These calculated values have been blurred a little, so none is exact

| Formula | Symmetry | Case | Theory | Result |
|---|---|---|---|---|
| theta-Al2O3 | C2/m | F_O-N_O pair | approximate HSE06 | E(0/-2) − E_VBM 6.26 eV |
| monoclinic HfO2 | - | Sc on Hf's site next to Ta on Hf's site | approximate HSE06 | energy of the 0/-1 transition above the valence band top 4.22 eV |